Surrogate-model predictions

surrogate r2SCAN+rVV10 predicts that KZnF$_3$(100) grown on orthorhombic SrZrO$_3$(101) has a work of separation of 2.35 J/m2.
surrogate r2SCAN+rVV10 gives TaNi$_3$(010) grown on CaMg$_2$Sb$_2$(10$\bar{1}$1) (remark: this method failed a lab check: work of separation) a work of separation of 2.29 J/m2.
surrogate r2SCAN+rVV10 gives V$_2$AlC(0001) grown on TaN(11$\bar{2}$0) [P$\bar{6}$m2] a work of separation of 4.88 J/m2.
surrogate r2SCAN+rVV10 gives PdCu$_3$(100) grown on polar orthorhombic ZrO$_2$(100) (remark: this method failed a lab check: work of separation) a work of separation of 1.31 J/m2.
surrogate r2SCAN+rVV10 predicts that TaO$_2$(100) grown on NaF(100) (remark: this method failed a lab check: work of separation) has a work of separation of 0.44 J/m2.
surrogate r2SCAN+rVV10 gives I41/amd YSi2(101) on Im-3m Mo(110) a work of separation of 3.74 J/m2.
surrogate r2SCAN+rVV10 predicts that SnO$_2$(110) grown on RuSi(100) has a work of separation of 1.91 J/m2.
surrogate r2SCAN+rVV10 predicts that SrN$_2$O$_6$(100) grown on Pr$_2$O$_2$S(01$\bar{1}$1) has a work of separation of 0.54 J/m2.